Crystal & Space group & System & Theory & Formation enthalpy [eV] \\
\hline
NiSc2 & Fd-3m & neutral missing Ni atom, Ni-rich & ML-r2SCAN meta-GGA & 1.4 \\